Surrogate-model predictions

Formula	Functional	Remark	Work of separation [J/m²]
hexagonal Be (10$\bar{1}$0) on a monoclinic CaTiSiO$_{5}$ (100) substrate	ML-r²SCAN+rVV10	this method failed a lab check: work of separation	1.28
hexagonal BaAg$_{5}$ (0001) on a cubic K$_{2}$Te (111) substrate	ML-r²SCAN+rVV10	this method failed a lab check: work of separation	0.56
cubic KH (100) on an orthorhombic PdSe$_{2}$ (001) substrate	ML-r²SCAN+rVV10	-	0.45
hexagonal LaZn$_{5}$ (0001) on a tetragonal TiAl$_{3}$ (101) substrate	ML-r²SCAN+rVV10	-	3
rhombohedral PtTe (0001) on a monoclinic Zn$_{3}$Mo$_{2}$O$_{9}$ (001) substrate	ML-r²SCAN+rVV10	this method failed a lab check: work of separation	0.3
Hf(0001) on Pd2Si(10−11) (Fe2P structure)	ML-r²SCAN+rVV10	this method has passed no lab check, and failed one on pairs that react	3.91
tetragonal WSi$_{2}$ (101) on a cubic Cu (100) substrate	ML-r²SCAN+rVV10	-	3.26
cubic ZrW$_{2}$ (100) on a tetragonal Hf$_{3}$Ge (100) substrate	ML-r²SCAN+rVV10	-	4.94
hexagonal Ti$_{3}$SiC$_{2}$ (10$\bar{1}$2) on a cubic PbSe (100) substrate	ML-r²SCAN+rVV10	this method failed a lab check: work of separation	1.17
tetragonal Nb$_{5}$Te$_{4}$ (100) on a cubic Rh (110) substrate	ML-r²SCAN+rVV10	-	1.76
rhombohedral Cs$_{2}$O (0001) on a trigonal CaZn$_{2}$P$_{2}$ (0001) substrate	ML-r²SCAN+rVV10	-	0.34
cubic YB$_{12}$ (111) on a cubic LaRu$_{2}$ (111) substrate	ML-r²SCAN+rVV10	-	4.54
I4/mmm HfH2(101) on I4/mmm La2BiO2(103)	ML-r²SCAN+rVV10	-	1.29
monoclinic NdNbO$_{4}$ (22$\bar{1}$) on a tetragonal TeO$_{2}$ (110) substrate	ML-r²SCAN+rVV10	-	1.01
hexagonal Ru$_{7}$B$_{3}$ (10$\bar{1}$0) on a TaN (10$\bar{1}$1) (P$\bar{6}$m2) substrate	ML-r²SCAN+rVV10	-	5.01
Im-3m Na(100) on Fd-3m ZnRh2O4(100)	ML-r²SCAN+rVV10	this method failed a lab check: work of separation	2.82
rhombohedral TlBiS$_{2}$ (0001) on a tetragonal Bi$_{2}$O$_{2}$Te (112) substrate	ML-r²SCAN+rVV10	-	0.38
Ir (001) in contact with BeO (10$\bar{1}$0)	ML-r²SCAN+rVV10	this method failed a lab check: a work of adhesion's change between two substrates	1.01
cubic TiIr$_{3}$ (111) on a tetragonal FePt (101) substrate	ML-r²SCAN+rVV10	-	4.87
P42/mnm TaO2(110) on P63/mmc NbSe2(0001)	ML-r²SCAN+rVV10	-	0.45
Fm-3m Li2O(111) on P4/nmm NdSF(001)	ML-r²SCAN+rVV10	-	0.4
orthorhombic Y$_{3}$Ge$_{4}$ (001) on a rhombohedral Ca$_{2}$PI (0001) substrate	ML-r²SCAN+rVV10	this method failed a lab check: work of separation	0.37
hexagonal TaS$_{2}$ (0001) on a tetragonal MoSi$_{2}$ (101) substrate	ML-r²SCAN+rVV10	-	1.27
P-6m2 WN(0001) on C2/c SnNb2O6(100)	ML-r²SCAN+rVV10	this method failed a lab check: work of separation	1.49